Surrogate-model predictions

At the ML-HSE06 level, a S-on-O substitution complexed with Be in an interstitial position in monoclinic hafnium dioxide shows a pair binding energy (Fermi energy at mid-gap, positive if bound) of 0.31 eV.
At the estimated HSE06 level, an Au-on-C substitution complexed with a Cl-on-C substitution in β-carborundum (remark: shallow levels aren't counted) shows a (+2/+3) level relative to the valence band maximum of 0.21 eV.
At the surrogate r²SCAN level, migration of the Cr interstitial in diamond-cubic elemental silicon (3+ charge state) shows a migration barrier of 1.24 eV.